Estimated by a model fitted to DFT

Task: estimate the surrogate HSE06 result for the Mg_Hf–Crᵢ pair in monoclinic hafnium oxide (P2₁/c, No. 14) (remark: shallow levels aren't counted).
Answer: (1+/0) CTL above the VBM 2.79 eV

Q: What does estimated HSE06 give for the Na_C–Sn_Si pair in 3C-silicon carbide (remark: shallow levels aren't counted)?
A: The (2+/1+) CTL above the VBM is 0.64 eV.